an ML model of the study of a defect (r2SCAN+rVV10, against HSE06's band edges) gives Ba on Cs's site in CsAg2I3 (Pnma) (remark: further charges may be stable) a formation energy of the defect with the Fermi level at mid-gap, under growth conditions that favour it of 1.07 eV. an ML model of the study of a defect (r2SCAN, against HSE06's band edges) predicts that Ga on Zr's site in ZrO2 (Pca21) (remark: further charges may be stable) has a formation energy of the defect with the Fermi level at mid-gap, under growth conditions that favour it of 0.73 eV. ML-r2SCAN+rVV10 with HSE06 band edges predicts that interstitial S in Mg2SnSiAs4 (I-4) (in the growth that favours it most) (remark: further charges may be stable) has a defect formation energy at mid-gap of 2.50 eV. an ML model of the study of a defect (r2SCAN, against HSE06's band edges, with one trapped carrier's self-interaction removed) gives Ni at the vanadium position (Ni_V) in V2Mg3O8 (Cmce, no. 64) (remark: further charges may be stable) a formation energy of the defect with the Fermi level at mid-gap, under growth conditions that favour it of 3.44 eV. ML-r2SCAN with HSE06 band edges predicts that Cl at the O position (ClO) in bodieite (Bi2SO10Te2) (in the growth that favours it most) (remark: further charges may be stable) has a defect formation energy at mid-gap of 1.27 eV. ML-r2SCAN with HSE06 band edges predicts that N at the O position (N_O) in cubic V2HfO7 (Pa-3, no. 205) (in the growth that favours it most) (remark: further charges may be stable) has a defect formation energy at mid-gap of 3.65 eV. ML-r2SCAN with HSE06 band edges gives Ta on Mg's site in CaMg2N2 (P-3m1) (in the growth that favours it most) (remark: further charges may be stable) a defect formation energy at mid-gap of 1.36 eV. ML-r2SCAN with HSE06 band edges predicts that N at the O position (N_O) in Fe2V6Nb5O25 (Cm, no. 8) (in the growth that favours it most) (remark: further charges may be stable) has a defect formation energy at mid-gap of 1.73 eV. ML-r2SCAN with HSE06 band edges gives a Si-site vacancy (VSi) in Ga2MgSiN4 (I-42m, no. 121) (in the growth that favours it most) (remark: further charges may be stable) a defect formation energy at mid-gap of 8.18 eV. an ML model of the study of a defect (r2SCAN, against HSE06's band edges, with one trapped carrier's self-interaction removed) predicts that Fe at the Si position (FeSi) in Ni2SiO4 (R-3, no. 148) (remark: further charges may be stable) has a formation energy of the defect with the Fermi level at mid-gap, under growth conditions that favour it of 0.63 eV. ML-r2SCAN+rVV10 with HSE06 band edges gives Cl on the O site (ClO) in Se2O3Cl2 (P-1, no. 2) (in the growth that favours it most) (remark: further charges may be stable) a defect formation energy at mid-gap of 1.25 eV. an ML model of the study of a defect (r2SCAN, against HSE06's band edges) predicts that the Co interstitial (Co_i) in TaON (P21/c, no. 14) (remark: further charges may be stable) has a formation energy of the defect with the Fermi level at mid-gap, under growth conditions that favour it of 1.93 eV. ML-r2SCAN+rVV10 with HSE06 band edges predicts that a K interstitial (K_i) in AgKO (I4/mmm, no. 139) (in the growth that favours it most) (remark: further charges may be stable) has a defect formation energy at mid-gap of 1.21 eV. ML-r2SCAN with HSE06 band edges gives C at the P position (CP) in RuAsP (Pmn21, no. 31) (in the growth that favours it most) (remark: further charges may be stable) a defect formation energy at mid-gap of 3.07 eV. ML-r2SCAN+rVV10 with HSE06 band edges predicts that Zr at the Dy position (ZrDy) in DyKS2 (R-3m, no. 166) (in the growth that favours it most) (remark: further charges may be stable) has a defect formation energy at mid-gap of -0.61 eV. ML-r2SCAN with HSE06 band edges predicts that Si at the Al position (SiAl) in ordered Ga0.25Al0.75N (Pmn21, no. 31) (in the growth that favours it most) (remark: further charges may be stable) has a defect formation energy at mid-gap of -0.20 eV. ML-r2SCAN with HSE06 band edges gives a Na-site vacancy (VNa) in Cu3Na3P2S8 (P1, no. 1) (in the growth that favours it most) (remark: further charges may be stable) a defect formation energy at mid-gap of -0.49 eV. ML-r2SCAN+rVV10 with HSE06 band edges gives F on Te's site in ZrGeTe4 (Cmc21) (in the growth that favours it most) (remark: further charges may be stable) a defect formation energy at mid-gap of 1.43 eV. ML-r2SCAN with HSE06 band edges gives P at the Se position (PSe) in SnPtSe (Pca21, no. 29) (in the growth that favours it most) (remark: further charges may be stable) a defect formation energy at mid-gap of 0.82 eV. ML-r2SCAN+rVV10 with HSE06 band edges predicts that I at the Te position (ITe) in InSiTe (R-3m, no. 166) (in the growth that favours it most) (remark: further charges may be stable) has a defect formation energy at mid-gap of 0.73 eV. ML-r2SCAN with HSE06 band edges predicts that F at the O position (FO) in La2SiO5 (C2/c, no. 15) (in the growth that favours it most) (remark: further charges may be stable) has a defect formation energy at mid-gap of -0.65 eV. ML-r2SCAN with HSE06 band edges gives Ba on the Sc site (BaSc) in NbScBa2O6 (Fm-3m, no. 225) (in the growth that favours it most) (remark: further charges may be stable) a defect formation energy at mid-gap of 3.40 eV. ML-r2SCAN with HSE06 band edges predicts that the H interstitial (H_i) in BaP8 (P-1, no. 2) (in the growth that favours it most) (remark: further charges may be stable) has a defect formation energy at mid-gap of 1.13 eV. ML-r2SCAN with HSE06 band edges predicts that interstitial Sc in ScBiO3 (R-3) (in the growth that favours it most) (remark: further charges may be stable) has a defect formation energy at mid-gap of 3.70 eV. an ML model of the study of a defect (r2SCAN+rVV10, against HSE06's band edges) predicts that the Ni interstitial (Ni_i) in In3AgSb2Se2 (P-4m2, no. 115) (remark: further charges may be stable) has a formation energy of the defect with the Fermi level at mid-gap, under growth conditions that favour it of 1.57 eV. ML-r2SCAN with HSE06 band edges gives Ca on Sn's site in Ag2CaSnS4 (I-4) (in the growth that favours it most) (remark: further charges may be stable) a defect formation energy at mid-gap of 2.24 eV. an ML model of the study of a defect (r2SCAN, against HSE06's band edges) gives Ba at the Rb position (BaRb) in RbSb5S8 (Cm, no. 8) (remark: further charges may be stable) a formation energy of the defect with the Fermi level at mid-gap, under growth conditions that favour it of 0.11 eV. ML-r2SCAN with HSE06 band edges gives Ag on Be's site in BeTe (P63mc) (in the growth that favours it most) (remark: further charges may be stable) a defect formation energy at mid-gap of -0.10 eV. ML-r2SCAN+rVV10 with HSE06 band edges predicts that Br at the S position (BrS) in NdKS2 (R-3m, no. 166) (in the growth that favours it most) (remark: further charges may be stable) has a defect formation energy at mid-gap of -0.57 eV. ML-r2SCAN with HSE06 band edges gives Ga on the Sc site (GaSc) in HfGaScO5 (Cc, no. 9) (in the growth that favours it most) (remark: further charges may be stable) a defect formation energy at mid-gap of 0.47 eV. an ML model of the study of a defect (r2SCAN+rVV10, against HSE06's band edges) predicts that N at the H position (NH) in Si2HCl (P3m1, no. 156) (remark: further charges may be stable) has a formation energy of the defect with the Fermi level at mid-gap, under growth conditions that favour it of 1.69 eV. ML-r2SCAN with HSE06 band edges predicts that Se vacancy in CdCr2SeS3 (Imm2) (in the growth that favours it most) (remark: further charges may be stable) has a defect formation energy at mid-gap of 1.54 eV.